compound & space group & system & functional & remark & result \\
\hline
a-Ga$_{0.1}$Ge$_{0.35}$Se$_{0.19}$S$_{0.36}$ & - & - & ML-r²SCAN+rVV10 & a learned potential made the glass & formation energy -0.3 eV/atom \\
Mg$_3$NiPb$_4$O$_{12}$ & P-1 & - & ML-r²SCAN & - & mean electron mass 0.27 m_e \\
amorphous silicon yttrium oxynitride (Y/(Si+Y) = 0.12, N/(N+O) = 0.72) & - & - & ML-r²SCAN+rVV10 & a learned potential made the glass & Young's modulus 187 GPa \\
tetragonal Cu$_2$ZnGeTe$_4$ (001)/rhombohedral SrNiF$_6$ (11-20) heterojunction & - & - & ML-r²SCAN+rVV10 with HSE06 band edges & - & valence offset (film less substrate) 3.2 eV \\
orthorhombic BaZnF$_4$ (110)/triclinic Ca$_2$V$_2$O$_7$ (101) heterojunction & - & - & ML-r²SCAN+rVV10 with HSE06 band edges & - & valence offset (film less substrate) -1.1 eV \\
bcc Nb & - & dilute Hf impurity & ML-r²SCAN & - & heat of solution from its element 0.3 eV \\
HfGe$_2$S$_4$ & Pnma & - & ML-r²SCANh & - & energy of formation -0.9 eV/atom \\
zircon-type TmVO$_4$(101) surface & - & - & ML-GGA-PBEsol & 4f levels left out & ionization energy 6.2 eV \\
rhombohedral PdCoO$_2$ (01-15) grown on cubic Au (111) & - & - & ML-r²SCAN+rVV10 & this method failed a lab check & work of separation 2.1 J/m² \\
In0.875Ga0.125As/InAs0.25P0.75 on GaP(001) & - & - & ML-HSE06 with spin–orbit coupling & this method failed a lab check & electron barrier from the first layer into the second 0.3 eV \\
largely disordered CaZn electrode on HfSiO$_4$, with 7 O/nm² at the interface & - & - & ML-r²SCAN & a learned potential made the glass & unrelaxed work of separation 2.4 J/m² \\
Na on H-terminated diamond(001) & - & - & ML-r²SCAN with HSE06 band edges & this method failed a lab check & electron barrier 4.0 eV \\
rhombohedral GeSb$_2$Te$_4$ (0001) grown on tetragonal Bi$_2$MgO$_6$ (110) & - & - & ML-r²SCAN+rVV10 & this method failed a lab check & work of separation 1.2 J/m² \\
Hg$_{0.125}$Cd$_{0.875}$Te/Hg$_{0.375}$Cd$_{0.625}$S$_{0.25}$Te$_{0.75}$ heterostructure on a (001) CdTe substrate & - & - & ML-HSE06 with spin–orbit coupling & this method failed a lab check & hole barrier from the first layer into the second -0.1 eV \\
β-In$_{0.25}$Ga$_{1.75}$O$_3$/β-Al$_{1.5}$Ga$_{0.5}$O$_3$ heterostructure on a (010) β-Ga$_2$O$_3$ substrate & - & - & an ML model of a dielectric-dependent hybrid with spin–orbit coupling & this method failed a lab check & hole barrier from the first layer into the second 0.1 eV \\
Pd (111) on a SrO-terminated SrTiO$_3$ (001) (cubic perovskite type) substrate & - & - & ML-r²SCAN+rVV10 & this method failed a lab check & work of separation 1.1 J/m² \\